Surrogate-model predictions

Formula; Symmetry; System; Method; Migration barrier [eV]
HfO2; No. 14; Mn_i migration, monoclinic, +4 charge state; ML-predicted HSE06 hybrid DFT; 2.62
Si; -; Ru_i migration, +1 charge state; ML-estimated r2SCAN meta-GGA; 0.86
GeO2; No. 136; vacancy-assisted diffusion of substitutional C on O sites, rutile, neutral; ML-HSE06 hybrid DFT; 2.87
SiC; P63mc; Li migration by the vacancy mechanism, 4H, on C's site, paired with a vacancy of C, charge +1; estimated r2SCAN meta-GGA; 3.42
CaF2; Fm-3m; Si migration by the interstitial mechanism, fluorite-type, charge +4; ML-r2SCAN meta-GGA; 2.45
ZnTe; -; Co_i migration, neutral; ML-estimated HSE06 hybrid DFT; 0.35
TiSi2; Fddd; S migration by the vacancy mechanism, C54, on Si's site, paired with a vacancy of Si; estimated r2SCAN meta-GGA; 0.97
CdTe; F-43m; Ta migration by the vacancy mechanism, zinc-blende, on Cd's site, paired with a vacancy of Cd, charge -1; ML-estimated HSE06 hybrid DFT; 1.48
BAs; No. 216; interstitial vanadium diffusion, zinc-blende, +2 charge state; ML-r2SCAN meta-GGA; 2.76
GaP; F-43m; N migration by the vacancy mechanism, zinc-blende, on P's site, paired with a vacancy of P, charge -2; ML-predicted r2SCAN meta-GGA; 2.7
Y2O3; Ia-3; Ti migration by the vacancy mechanism, bixbyite, on Y's site, paired with a vacancy of Y, charge -3; surrogate r2SCAN meta-GGA; 2.67
TiO2; No. 136; Ge_i migration, rutile, +2 charge state; surrogate HSE06 hybrid DFT; 0.73
Al2O3; C2/m; As migration by the interstitial mechanism, θ-phase, charge +5; ML-predicted r2SCAN meta-GGA; 2.19
TiC; No. 225; vacancy-assisted diffusion of substitutional Ga on Ti sites, rock-salt; estimated r2SCAN meta-GGA; 5.17
Ge; -; C_i migration, +2 charge state; ML-predicted r2SCAN meta-GGA; 0.66
ZrO2; No. 137; Ga_i migration, tetragonal, +1 charge state; estimated HSE06 hybrid DFT; 1.64
BeO; No. 186; vacancy-assisted diffusion of substitutional Ti on Be sites, wurtzite, neutral; ML-predicted HSE06 hybrid DFT; 2.34
GaN; -; Cr_i migration, +1 charge state; estimated r2SCAN meta-GGA; 1.39
ZrSiO4; I41/amd; La migration by the interstitial mechanism, zircon-type, charge +3; surrogate HSE06 hybrid DFT; 1.62
C; No. 227; S_i migration, diamond-cubic, -2 charge state; ML-estimated r2SCAN meta-GGA; 3.44
Y3Al5O12; No. 230; W_i migration, garnet, +2 charge state; ML-r2SCAN meta-GGA; 1.32
GaAs; -; vacancy-assisted diffusion of substitutional Si on As sites, -1 charge state; ML-estimated r2SCAN meta-GGA; 2.51
SiGe; F-43m; Se migration by the interstitial mechanism, ordered zinc-blende, charge 0; ML-estimated r2SCAN meta-GGA; 1.44
LaAlO3; R-3c; Cr migration by the interstitial mechanism, rhombohedral, charge +2; ML-predicted r2SCAN meta-GGA; 1.73